Estimates, from a fitted model

Actually the ML-estimated static dielectric constant of Hf0.94Al0.06N1.15 is 32.
Actually the ML-estimated band gap energy of La0.3Bi1.7S3 is 0.19 eV.
Actually the ML-estimated volume per atom of Li2H2WO3F4 is 10.51 Å³.
Actually the ML-estimated fusion temperature of intermetallic NdMn₂ is 1157 kelvin.
Actually the ML-estimated band gap energy of Dy₂P₄S₁₅.₉₅Se₀.₀₅Sr₃ is 3.2 eV.
Actually the ML-estimated volume modulus of TlV₀.₄P₁.₆AgO₆ is 90 GPa.
Actually the ML-estimated band gap energy of the nickel cobalt iodide Ni₀.₀₅Co₀.₉₅I₂ is 3.2 eV.
Actually the ML-estimated longitudinal sound speed of TiNiSb₀.₇₇Sn₀.₂₃ (F-43m) is 5.2 km/s.